In5Tl4KSe10 (P-1) by ML-r2SCAN+rVV10 -> mh 0.78 m_0
SmNaSbPF7 (C2/c) by ML-DFT (r2SCAN) -> mh 8.0 m_0